# Neural-network predictions

Fr2CdS2 (C2/m) | ML-r²SCAN+rVV10 | estimated least direct gap with spin-orbit coupling 2.13 eV
monoclinic Sr6Bi2AsN (No. 14) | ML-r²SCAN+rVV10 | estimated least direct gap with spin-orbit coupling 0.66 eV
orthorhombic LiScHf2N4 (No. 63) | ML-r2SCAN | estimated least direct gap with spin-orbit coupling 0.86 eV
Fr2LiBr5 (I4mm) | ML-HSE06 | estimated least direct gap with spin-orbit coupling 2.53 eV